Calculated results with some random noise added

polar orthorhombic HfO2, Zr on Hf's site next to a vacancy of Hf; approximate HSE06 (remark: Zr_Hf–v_Hf(0) has rearranged away from the named sites; the host may rearrange around Zr_Hf–v_Hf(0); Zr_Hf–v_Hf can rearrange into a lower defect; v_Hf(0) can rearrange into a lower defect; the host may rearrange around v_Hf(0); v_Hf can rearrange into a lower defect); binding energy of the pair in charge state 0 0.11 eV
wurtzite GaN in P63mc, Sn substituting for Ga paired with Sn in place of one Ga atom; approximate HSE06; pair binding energy (Sn_Ga(+1) + Sn_Ga(+1) → Sn_Ga–Sn_Ga(+2)) -0.93 eV
α-Al2O3, Cl on the O site paired with Y at an Al site; approximate HSE06; (+2/+1) level measured from the valence band maximum 0.69 eV
4H-SiC in P63mc, vanadium (V, which isn't a vacancy) on Si's site next to interstitial H; approximate HSE06 hybrid DFT; donor level (0/+) above Ev 1.55 eV